A (0001) slab of BeAl2C2 in P3m1 was studied in ML-r2SCAN, where its surface formation energy equals 1.4 J/m^2.